ML-DFT-HSE06 predicts that BeTi(PO4)(OH) (P212121) has an estimated E_gap of 4.13 eV.

ML-DFT-r2SCAN gives La10Mg3Co3Si13 (Cm) a compression modulus of 75 GPa.

ML-DD-r2SCANH with spin-orbit coupling predicts that Rb12InSi16AsO42 (P4/mmm) has an estimated E_gap of 7.91 eV.

ML-r2SCAN+rVV10 predicts that bilayer CrAs2Te4 (remark: this method failed a lab check) has a work of adhesion (Wad) of 0.339 J/m2.